Estimated by a model fitted to DFT

* α-MoGe₂(001) deposited on half-Heusler LiZnN(110): ML-r2SCAN+rVV10 (remark: this method failed a lab check: work of separation) work of separation 1.98 J/m2
* orthorhombic CoB(210) deposited on hexagonal MoN(101̄0): ML-r2SCAN+rVV10 work of separation 3.44 J/m2
* monoclinic V₂O₅(001) deposited on rhombohedral SbI₃(0001): ML-r2SCAN+rVV10 work of separation 0.21 J/m2
* V(110) on Sn-ended SrSnO3(010) (orthorhombic perovskite structure): ML-r2SCAN+rVV10 (remark: this method failed a lab check: a work of adhesion's change between two substrates) work of separation 4.65 J/m2
* Ti(0001) in contact with ZnTiO₃(0001) (ilmenite type): ML-r2SCAN+rVV10 (remark: this method failed a lab check: a work of adhesion's change between two substrates) work of separation 2.41 J/m2
* rutile IrO₂(110) deposited on cubic Ir(110): ML-r2SCAN+rVV10 work of separation 2.84 J/m2
* CsCl-type NdHg(100) deposited on hexagonal TiSe(101̄0): ML-r2SCAN+rVV10 work of separation 1.67 J/m2
* CrB-type NiB(111) deposited on tetragonal AgAlS₂(101): ML-r2SCAN+rVV10 (remark: this method failed a lab check: work of separation) work of separation 1.13 J/m2
* palmierite-type Ba₃V₂O₈(011̄2) deposited on rhombohedral NaTmS₂(101̄4): ML-r2SCAN+rVV10 work of separation 0.7 J/m2
* hexagonal BN(0001) deposited on trigonal GaPO₄(101̄0): ML-r2SCAN+rVV10 work of separation 0.25 J/m2
* CsCl-type TbZn(100) deposited on tetragonal WSi₂(001): ML-r2SCAN+rVV10 work of separation 3.45 J/m2
* fcc Rh(100) deposited on C49 ZrSi₂(021): ML-r2SCAN+rVV10 work of separation 4.99 J/m2